crystal & space group & case & method & remark & result \\
\hline
Ga2GeB2O8 & P2_1/c & - & ML-DFT-r2SCAN & - & electronic contribution to the dielectric constant 3.34 \\
Ni2ScTe3 & P21/m & - & ML-r2SCAN+rVV10 & - & formation energy from the elements -0.62 eV per atom \\
La2YZrCr2Te6 & Cm & - & ML-DFT-HSE06 & - & estimated band gap 0.00 eV \\
Cu2Ti3O8 & C2/m & - & ML-r2SCAN and HSE06 & - & electronic contribution to the dielectric constant 4.98 \\
CdGa12Hg2Sb12Se3 & P-3m1 & mercury vacancy, in the growth environment that most promotes this defect & ML-r2SCAN+rVV10 with HSE06 band edges & further charges may be stable & midgap formation energy 0.61 eV \\
Pnma Pd3B(001) on R-3m NaYS2(0001), fit 2 & - & - & ML-r2SCAN+rVV10 with HSE06 band edges & this method failed a lab check & barrier height ΦBn 1.79 eV \\
25.2La2O3·22.8Al2O3·37.4SiO2·14.6Ta2O5 glass & - & - & an ML model of a learned potential & - & volumetric mass density 5.02 g cm⁻³ \\
PdAg2Au2 & C2/m & - & ML-DFT-r2SCAN & - & formation energy from the elements -0.10 eV per atom \\
Sr3AlP3 & Cmce & samarium substitutional on strontium & ML-DFT-HSE06 & further charges may be stable; 4f levels left out & (1+/0) thermodynamic transition level above the valence band edge 1.77 eV \\
C7F5BrN2Te & P-1 & - & ML-r2SCAN+rVV10 & - & valence-band hole effective mass 2.79 mₑ \\
La2Ge2As & I4_1/amd & (105) facet & ML-DFT-r2SCAN & - & WF 3.39 eV \\
Mn3Ge5Pd18Pt4 & P-31m & neutral palladium vacancy, in the palladium-rich limit & ML-DFT-r2SCAN & - & E_f 0.87 eV \\
ZnBa2Se4 & C2 & - & ML-r2SCAN+rVV10 & - & bulk modulus B0 36.9 GPa \\
82.3SiO2·13.5CaO·4.2Al2O3 glass & - & - & ML-r2SCAN with HSE06's shift & a learned potential made the glass; this method failed a lab check & estimated Tauc band gap 7.02 eV \\
Nb3B2(111)/Sr3GeO(100) interface & - & - & ML-r2SCAN+rVV10 with HSE06 band edges & this method failed a lab check & barrier height ΦBn 0.63 eV \\
MgAl2 & P4/nmm & - & ML-PBEsol with spin–orbit coupling & - & ρ(300 K) 5.4 μΩ cm \\
rubidium tetraperoxotantalate & I-42m & silicon substitutional on rubidium & ML-DFT-HSE06 & further charges may be stable & (1+/0) thermodynamic transition level above the valence band edge 2.98 eV \\
YS3 & Cmcm & (010) facet & ML-r2SCAN+rVV10 & - & γ_surf 0.19 J m-2 \\
ScCo4Ga8 & R-3m & - & ML-DFT-r2SCAN & - & formation energy from the elements -0.26 eV per atom \\
Cs2Sr2AsCl3 & P-4m2 & - & ML-r2SCAN+rVV10 & - & modulus of rigidity 11.5 GPa \\
InBi3N4 & Pm & indium vacancy & ML-r2SCAN with HSE06 band edges & further charges may be stable & acceptor ionization energy (0/1-) 0.76 eV \\
Y5InCoGe4 & P4/mbm & - & ML-DFT-r2SCAN & - & modulus of rigidity 54 GPa \\
36.1Al2O3·57.1SiO2·6.8BaO glass & - & - & ML-DFT-r2SCAN & a learned potential made the glass & dielectric constant κ (static) 6.43 \\
Si0.9Al0.1O1.187N0.509 glass & - & - & ML-r2SCAN with HSE06's shift & a learned potential made the glass; this method failed a lab check & estimated Tauc band gap 5.62 eV \\